Machine-learning estimates, not calculations

At the ML-HSE level, B on Hf's site next to C on Hf's site in monoclinic HfO2 [P21/c] (remark: shallow levels aren't counted) shows a transition level above valence band (-1/-3) of 4.29 eV.